A fitted model's guesses.

Q: What does ML-r²SCAN+rVV10 shifted to the HSE06 gap give for monoclinic Br3 Ca1 H3 Se1 [Cm]?
A: The direct-transition absorption onset at α = 10 × 10⁴ cm⁻¹ is 5.6 eV.

Task: estimate the ML-r²SCAN+rVV10 shifted to the HSE06 gap result for CsAg2TaS4 [Ama2].
Answer: direct-transition absorption onset at α = 10 × 10⁴ cm⁻¹ 3.6 eV

Task: estimate the ML-r²SCAN+rVV10 shifted to the HSE06 gap result for Sr2SnSbAs [P21/m].
Answer: direct-transition absorption onset at α = 10 × 10⁴ cm⁻¹ 1.8 eV

Q: What does ML-r²SCAN+rVV10 shifted to the HSE06 gap give for monoclinic Ba3 Br7 Cs1 [C2/m]?
A: The direct-transition absorption onset at α = 10 × 10⁴ cm⁻¹ is 6.1 eV.

Task: estimate the ML-r²SCAN+rVV10 shifted to the HSE06 gap result for monoclinic H14 N24 [P2_1/c].
Answer: direct-transition absorption onset at α = 10 × 10⁴ cm⁻¹ 6.7 eV

Task: estimate the ML-r²SCAN shifted to the HSE06 gap result for monoclinic Ba2 O8 Pd1 V2 [C2/m].
Answer: direct-transition absorption onset at α = 10 × 10⁴ cm⁻¹ 4.3 eV

Task: estimate the ML-r²SCAN+rVV10 shifted to the HSE06 gap result for C7H6CoN4 [C2/c].
Answer: direct-transition absorption onset at α = 10 × 10⁴ cm⁻¹ 4.6 eV

Q: What does ML-r²SCAN shifted to the HSE06 gap give for orthorhombic As2 Ga2 K1 O7 Tl1 [Imm2]?
A: The direct-transition absorption onset at α = 10 × 10⁴ cm⁻¹ is 5.1 eV.

Q: What does ML-r²SCAN+rVV10 shifted to the HSE06 gap give for monoclinic Bi2 Cs2 Pu1 S6 [C2/m]?
A: The direct-transition absorption onset at α = 10 × 10⁴ cm⁻¹ is 2.7 eV.

Q: What does ML-r²SCAN+rVV10 shifted to the HSE06 gap give for monoclinic C14H16N2O4 [Pc]?
A: The direct-transition absorption onset at α = 10 × 10⁴ cm⁻¹ is 4.2 eV.

Q: What does ML-r²SCAN+rVV10 shifted to the HSE06 gap give for triclinic C15H15Br2Cu2N3O3 [P-1]?
A: The direct-transition absorption onset at α = 10 × 10⁴ cm⁻¹ is 2.8 eV.

Q: What does ML-r²SCAN+rVV10 shifted to the HSE06 gap give for orthorhombic Al2 Be1 Se4 [Pnma]?
A: The direct-transition absorption onset at α = 10 × 10⁴ cm⁻¹ is 4.2 eV.